Within ML-r2SCAN on a learned potential's paths, Ir migration by the interstitial mechanism in Nb6IrAl (space group Pm-3) (path: the easiest) is found to have a migration barrier of 1.00 eV. The (01$\bar{1}$6) facet of trigonal ordered Ba$_{1.5}$Sr$_{1.5}$Ga$_5$ (space group P$\bar{3}$m1) was studied in ML-RPBE, where its adsorption energy of C by RPBE equals 3.00 eV. The (010) facet of monoclinic Pd$_2$NiZnF$_{12}$ (space group P2$_1$) was studied in ML-r²SCAN, where its surface energy equals 0.50 J/m2. The (104) facet of tetragonal ordered Nb$_5$In$_{0.5}$Ga$_{1.5}$ (space group I4/mmm) was studied in ML-r²SCAN, where its work function equals 3.99 eV. Within ML-r2SCAN+rVV10 with HSE06 band edges, a MoTe$_2$ (001) [P2$_1$/m] contact on RbHoS$_2$ (0001) [R$\bar{3}$m] (remark: this method failed a lab check; 4f levels left out) is found to have an electron barrier of 2.93 eV. Within ML-r²SCAN, the (101) facet of orthorhombic Ru$_3$La$_2$Si$_5$ (space group Ibam) is found to have a surface energy of 1.46 J/m2. Within ML-r2SCAN+rVV10, C14H18F2N6S6 (space group P3m1) is found to have an electron effective mass of 5.8 m_e. Within ML-r2SCAN+rVV10 with HSE06 band edges, the NbN (100)–1L-PtSe$_2$ interface (remark: this method failed a lab check) is found to have an electron barrier of 0.65 eV. the GeTe$_2$ bilayer was studied in ML-r2SCAN+rVV10 (remark: this method failed a lab check), where its work of separation equals 0.334 J/m². The (100) facet of tetragonal Bi$_2$HgZn$_3$Te$_7$ (space group I4$_1$) was studied in ML-RPBE, where its adsorption energy of COOH by RPBE equals 0.43 eV. CaF$_2$ (111) covered by TiAl (101) was studied in ML-r2SCAN+rVV10 with HSE06 band edges, where its electron barrier equals 2.81 eV. Within ML-r2SCAN+rVV10, triclinic Ti$_8$H$_{10}$CrN$_4$O$_6$S$_2$ (space group P$\bar{1}$) is found to have a bulk modulus of 68 GPa.